Surrogate-model predictions

Pt(001) on HfO2(001) (baddeleyite structure)
functional: surrogate r2SCAN+rVV10
remark: this method failed a lab check: a work of adhesion's change between two substrates
reversible work per unit area to separate the interface into two free surfaces: 1.51 J m-2

Fd3̄m Mg₂GeO₄ (110)/Pnma LaYO₃ (100)
functional: surrogate r2SCAN+rVV10
work per unit area to separate the interface into two free surfaces: 2.66 J m-2

Fd3̄m ZrMo₂ (111)/Fm3̄m HfO₂ (111)
functional: surrogate r2SCAN+rVV10
remark: this method failed a lab check: work of separation
work per unit area to separate the interface into two free surfaces: 1.78 J m-2

Pnma TiSi(110) on P4/nmm InBi(102)
functional: surrogate r2SCAN+rVV10
work per unit area to separate the interface into two free surfaces: 1.28 J m-2

Pnma Pd₃B (010)/I4/mcm Mo₅Ge₃ (101)
functional: surrogate r2SCAN+rVV10
work per unit area to separate the interface into two free surfaces: 3.52 J m-2

P3̄m1 ZrTe₂ (0001)/P6/mmm ZrB₂ (112̄0)
functional: surrogate r2SCAN+rVV10
work per unit area to separate the interface into two free surfaces: 1.03 J m-2

Pnma Ni₂Ge (101)/Pm3̄m RuAl (100)
functional: surrogate r2SCAN+rVV10
work per unit area to separate the interface into two free surfaces: 4.53 J m-2

P6/mmm ThNi₂ (0001)/Pm3̄m VIr₃ (111)
functional: surrogate r2SCAN+rVV10
work per unit area to separate the interface into two free surfaces: 4.59 J m-2

Fd-3m HfMo2(100) on C2/m TaTe2(20-1)
functional: surrogate r2SCAN+rVV10
work per unit area to separate the interface into two free surfaces: 2.11 J m-2

Immm Rb₂PtS₂ (001)/R3̄m CaCN₂ (011̄2)
functional: surrogate r2SCAN+rVV10
work per unit area to separate the interface into two free surfaces: 0.29 J m-2

P-6m2 NbN(10-10) on P6/mmm ScB2(11-20)
functional: surrogate r2SCAN+rVV10
work per unit area to separate the interface into two free surfaces: 2.81 J m-2

Fddd TiGe₂ (111)/I4₁/amd Mo₂N (101)
functional: surrogate r2SCAN+rVV10
work per unit area to separate the interface into two free surfaces: 3.96 J m-2